Estimates for ideal, clean interfaces

With ML-predicted r2SCAN+rVV10, we obtain for hexagonal BN(0001)/MgI₂(0001) a work of separation W_sep of 0.3 J/m².

Calculations on Cu₂GeTe₃(010)/InAs(110) with ML-predicted r2SCAN+rVV10 (remark: this method failed a lab check: work of separation) yield a work of separation W_sep of 1 J/m².

With ML-predicted r2SCAN+rVV10, we obtain for tetragonal ZrO₂(100)/K₃OI(100) a work of separation W_sep of 1.5 J/m².

Calculations on Al(001) on ZrSi2(001) (C49 structure) with ML-predicted r2SCAN+rVV10 (remark: this method has passed no lab check, and failed one on pairs that react) yield a work of separation W_sep of 2.3 J/m².

With ML-predicted r2SCAN+rVV10, we obtain for GaP(110)/SnWO₄(010) a work of separation W_sep of 0.4 J/m².

With ML-predicted r2SCAN+rVV10, we obtain for Fm-3m ThN(111) on Fm-3m Au(111) a work of separation W_sep of 3.5 J/m².

With ML-predicted r2SCAN+rVV10, we obtain for NbGe₂(0001)/trigonal GeO₂(101̄0) (remark: this method failed a lab check: work of separation) a work of separation W_sep of 2.5 J/m².

With ML-predicted r2SCAN+rVV10, we obtain for Pd₇Se₂(100)/HfS₂(0001) (remark: this method failed a lab check: work of separation) a work of separation W_sep of 0.8 J/m².

With ML-predicted r2SCAN+rVV10, we obtain for P6/mmm CoSn(0001) on I41/amd NbBO4(110) (remark: this method failed a lab check: work of separation) a work of separation W_sep of 1.8 J/m².

With ML-predicted r2SCAN+rVV10, we obtain for Bi₂Ru₂O₇(100)/Ba₂OTe(001) (remark: this method failed a lab check: work of separation) a work of separation W_sep of 1.1 J/m².

Calculations on rhombohedral GeTe(112̄0)/Gd₂Sn₂O₇(110) with ML-predicted r2SCAN+rVV10 yield a work of separation W_sep of 0.5 J/m².

With ML-predicted r2SCAN+rVV10, we obtain for P4/mmm FePd(101) on I4/mcm CuAl2(101) a work of separation W_sep of 3.2 J/m².

Calculations on Pd(100)/VB₂(101̄2) with ML-predicted r2SCAN+rVV10 yield a work of separation W_sep of 4.6 J/m².

Calculations on the AlF₃(112̄0) (rhombohedral trifluoride type)/Pt(111) interface with ML-predicted r2SCAN+rVV10 (remark: this method failed a lab check: a work of adhesion's change between two substrates) yield a work of separation W_sep of 0.3 J/m².

Calculations on Mo₂GaC(101̄0)/CdTe(110) with ML-predicted r2SCAN+rVV10 (remark: this method failed a lab check: work of separation) yield a work of separation W_sep of 0.7 J/m².

Calculations on BeO(101̄0)/orthorhombic CsPbBr₃(010) with ML-predicted r2SCAN+rVV10 yield a work of separation W_sep of 0.6 J/m².

With ML-predicted r2SCAN+rVV10, we obtain for bcc W(110)/Ga(100) a work of separation W_sep of 3.5 J/m².

Calculations on Zn(0001)/TaAs₂(201̄) with ML-predicted r2SCAN+rVV10 yield a work of separation W_sep of 1.4 J/m².

With ML-predicted r2SCAN+rVV10, we obtain for AlB₂(0001)/SrGeTeO₆(112̄0) (remark: this method failed a lab check: work of separation) a work of separation W_sep of 3.9 J/m².

Calculations on Nb₅B₆(010)/monoclinic ZrO₂(110) with ML-predicted r2SCAN+rVV10 (remark: this method failed a lab check: work of separation) yield a work of separation W_sep of 2.2 J/m².

Calculations on the ZnF₂(110) (rutile type)/Co(0001) interface with ML-predicted r2SCAN+rVV10 (remark: this method failed a lab check: a work of adhesion's change between two substrates) yield a work of separation W_sep of 0.7 J/m².

Calculations on InBi(001)/TiAl₃(001) with ML-predicted r2SCAN+rVV10 yield a work of separation W_sep of 1.4 J/m².

With ML-predicted r2SCAN+rVV10, we obtain for LaCu₂(101̄1)/BaCu₂Se₂(101) (remark: this method failed a lab check: work of separation) a work of separation W_sep of 1.5 J/m².

With ML-predicted r2SCAN+rVV10, we obtain for the InTaO₄(1̄11) (wolframite type)/Rh(001) interface (remark: this method failed a lab check: a work of adhesion's change between two substrates) a work of separation W_sep of 1.6 J/m².